ML estimates for materials that may not exist (not calculations).

Calculations on PTi(331) surface in Fd-3m with ML-DFT-PBEsol yield a vacuum work function of 4.12 eV.
With ML-DFT-PBEsol, we obtain for B₁₀Be₂Hf(001) surface in Cmmm a vacuum work function of 4.68 eV.